ML-r2SCAN and r2SCAN+rVV10 predicts that CdIn2TeSe2S (P-1) has a static dielectric constant of 10.3.

ML-r2SCAN meta-GGA gives the Ru-Rh-Ga compound Ru₄RhGa₅ (P4/mmm) a predicted band gap of 0.00 eV.

ML-r2SCAN+rVV10 predicts that the (101) surface of Pt-Cu-Zn compound PtCu₅Zn₃ (Imm2) has a surface energy γ of 1.71 J m-2.

ML-HSE06 hybrid DFT predicts that a vanadium substitutional on Sr in radium strontium chloride (RaSr₃Cl₈) (Pm-3m) (remark: further charges may be stable) has an ε(0/−) − Ev of 5.55 eV.

ML-RPBE predicts that the (11-20) surface of BiIn3Te6 (R3m) has an adsorption energy of atomic hydrogen at the GGA-RPBE level of 0.38 eV.

ML-r2SCAN meta-GGA predicts that the (110) surface of barium germanide (BaGe₂) (P-1) has a surface energy γ of 0.51 J m-2.

ML-r2SCAN meta-GGA gives cobalt gold sulfide (CoAuS₂) (R-3m) a static dielectric constant of 13.2.

ML-r2SCAN meta-GGA predicts that Y₀.₄₇Si₀.₃₆Al₀.₁₇O₁.₀₀₄N₀.₄₅₁ glass (remark: a learned potential made the glass) has a predicted band gap including tail states of 3.41 eV.

ML-r2SCAN meta-GGA predicts that amorphous Al40Mg38Ti18Si4 oxide (remark: a learned potential made the glass) has a formation energy of -3.04 eV atom⁻¹.

ML-r2SCAN meta-GGA gives the Y-Ru-Sn compound Y₂RuSn (Amm2) a free-carrier plasma frequency of 2.86 eV.

ML-r2SCAN+U+rVV10 predicts that potassium lithium titanium chloride (KLi₂TiCl₆) (P-1) has an electron band mass of 11.0 m_e.

ML-r2SCAN meta-GGA gives the Ru/GaN(000-1) metal-semiconductor junction an energy per unit interface area of 2.30 J m-2.

ML-r2SCAN meta-GGA predicts that the Mg-Ti-Au compound MgTiAu₂ (P3m1) has a bulk modulus of 116 GPa.

ML-r2SCAN+rVV10 predicts that the (210) surface of Rb-Au-Bi compound RbAu₄Bi₄ (Pmma) has a surface energy γ of 0.52 J m-2.

ML-HSE06 hybrid DFT predicts that Dy₂Li₂O₂₁P₈S₃ (C2/c) (remark: 4f levels left out) has a predicted band gap of 5.61 eV.

ML-r2SCAN meta-GGA gives potassium zirconium oxide (K₂Zr₆O₁₃) (C2/m) an electron band mass of 3.7 m_e.